Surrogate-model predictions

estimated HSE06 gives K replacing Be adjacent to F at an interstitial site (K_Be–F_i) in wurtzite BeO (remark: shallow levels aren't counted) a (1−/2−) charge transition level above the VBM of 3.53 eV.
ML-estimated HSE06 predicts that Ga replacing Al adjacent to Cr at an interstitial site (Ga_Al–Cr_i) in 2H-AlN (remark: shallow levels aren't counted) has a (3+/2+) charge transition level above the VBM of 0.52 eV.
ML-HSE06 predicts that Sc replacing Al adjacent to an Al-site vacancy (Sc_Al–V_Al) in α-Al2O3 in R-3c, rhombohedral (remark: shallow levels aren't counted) has a (0/1−) charge transition level above the VBM of 1.41 eV.
surrogate HSE06 gives Ta replacing Hf adjacent to Ta replacing Hf (Ta_Hf–Ta_Hf) in ordered Hf0.5Zr0.5O2 in Pc, monoclinic (long-range-ordered alloy) (remark: shallow levels aren't counted) a (2−/3−) charge transition level above the VBM of 5.09 eV.
surrogate HSE06 gives Ti replacing Si adjacent to Cr at an interstitial site (Ti_Si–Cr_i) in 4H-SiC (remark: shallow levels aren't counted) a (2+/1+) charge transition level above the VBM of 0.95 eV.
ML-HSE06 gives Ca on Hf's site next to In on Hf's site in HfO2 in Pca21 (remark: shallow levels aren't counted) a (1+/0) charge transition level above the VBM of 0.58 eV.
estimated HSE06 gives an O-site vacancy adjacent to N at an interstitial site (V_O–N_i) in m-ZrO2 (remark: shallow levels aren't counted) a (4+/3+) charge transition level above the VBM of 1.4 eV.
estimated HSE06 predicts that Y on Hf's site next to a vacancy of Hf in HfSiO4 in I41/amd (remark: shallow levels aren't counted) has a (1−/3−) charge transition level above the VBM of 2.02 eV.